Predictions of a model fitted to DFT for known or invented materials

[ML-r2SCAN+rVV10 with HSE06 band edges] WTe2 (P63/mmc), Tm on W's site (remark: further charges may be stable; 4f levels left out): (0/+) thermodynamic transition level above the valence band edge = 0.10 eV
[ML-r2SCAN+rVV10] monoclinic Lu4Al2O9: effective mass of a hole (m*_h) = 10.5 m_0